## amorphous Ge21Te22S25Se32
ML-r2SCAN+rVV10 results
remark: a learned potential made the glass
density: 4.1 g/cm³

## Ba3ZnPtO6 (R-3c), S on O's site, in the growth that favours it most
ML-r2SCAN with HSE06 band edges results
remark: further charges may be stable
formation energy with Fermi level in mid gap: 2.6 eV

## Ta-terminated Ta₂N(10−11) (ε-Fe2N type) with a Pt₃Sn(111) overlayer
ML-r2SCAN+rVV10 results
remark: this method failed a lab check
work of separation: 4.8 J/m²

## Y₂SiO₅(001) (X2 oxyorthosilicate type) with a Pd(111) overlayer
ML-r2SCAN+rVV10 with HSE06 band edges results
electron barrier: 4.0 eV

## RbNa(HNO3)6(NO3)2 (R3)
ML-r2SCAN results
formation energy: -0.6 eV/atom

## Zr₂Ti₂N₃ (#166)
ML-r2SCAN results
predicted band gap: 0.0 eV

## Sc₆Si₄SnRu₃ (#12), (010) face
ML-PBEsol results
work function: 3.9 eV

## LiSc2V3O11 (R-3m), at 300 K
ML-r2SCAN results
isotopically pure lattice thermal conductivity: 2.1 W/(m K)

## LiAlSe2 (I-42d), (102) surface, from the bulk band edges
ML-r2SCAN results
ionization energy: 6.5 eV

## Pt₅Ga₃ on a CdTe(001) substrate
ML-r2SCAN results
interface energy: 0.7 J/m²

## Ba₂NiPdN (#123), (101) face
ML-RPBE results
adsorption energy of N by RPBE: 0.4 eV

## Gd6DyBrO10 (R-3m)
ML-r2SCAN+U, with HSE06's ε∞ results
static dielectric constant: 15

## CsIr(SeO₄)₂ (#148)
ML-HSE06 results
formation energy: -0.8 eV/atom

## Nb4Si (P4/nmm)
ML-r2SCAN results
predicted band gap: 0.0 eV

## bcc Ta, dilute Sn solute
ML-r2SCAN results
heat of solution from its element: -0.4 eV

## CsB3S5 (P21/c)
ML-r2SCAN+rVV10 results
remark: without LO-TO splitting
highest zone-center phonon frequency: 939 cm-1

## CuP₃O₉ (#9)
ML-r2SCAN results
bulk modulus: 72 GPa

## C₈H₁₆Cl₃N₄O₂Sb (#2)
ML-HSE06 results
predicted band gap: 4.4 eV

## CdSe/GaSb heterojunction, strained to GaSb (001)
ML-HSE06 + spin-orbit coupling results
remark: this method failed a lab check
hole barrier from the first layer into the second: -1.4 eV

## Ba0.5Sr0.5TiO3/PbSnO3 on YScO3(001)
an ML model of a dielectric-dependent hybrid + spin-orbit coupling results
remark: this method failed a lab check
hole barrier from the first layer into the second: -0.2 eV

## MgSe (Pm-3n), (221) surface
ML-r2SCAN+rVV10 results
ionization energy: 6.1 eV

## CaMgZn (#129)
ML-r2SCAN results
bulk modulus: 36 GPa

## Mg₂RhPt (#225), v_Rh⁰ center, at the Rh-rich extreme
ML-r2SCAN results
formation energy: 1.0 eV

## amorphous antimony-tellurium (6 at.% Sb and 94 at.% Te)
ML-r2SCAN+rVV10 results
remark: a learned potential made the glass
Young's modulus: 19 GPa

## InP/Hg₀.₄₃₇₅Zn₀.₂₅Cd₀.₁₂₅Mg₀.₁₈₇₅Se heterojunction, strained to GaAs (001)
ML-HSE06 + spin-orbit coupling results
remark: this method failed a lab check
electron barrier from the first layer into the second: -0.6 eV

## TiMoP (#189), (10-10) face
ML-r2SCAN+rVV10 results
work function: 4.1 eV

## Y₂(CO₃)₃ (#199), Zr_Y center
ML-HSE06 results
remark: further charges may be stable
transition level above valence band (+1/0): 5.4 eV

## Fm-3m Pb(111) on P-1 CaGe2O5(100)
ML-r2SCAN+rVV10 results
remark: this method failed a lab check
work of separation: 0.7 J/m²

## Cs₂NpW₃O₁₂ (#199)
ML-r2SCAN results
static dielectric constant: 24

## Ag2VO2(AsO4) (P-1), Ge on V's site
ML-r2SCAN with HSE06 band edges results
remark: further charges may be stable
transition level above valence band (0/-1): 1.3 eV

## Sr6VCr2Sn3Ge7 (Ama2)
ML-r2SCAN results
phonon-limited resistivity at 300 K: 159 μΩ cm

## Mg₃Bi₂ (#122)
ML-r2SCAN results
electronic permittivity: 13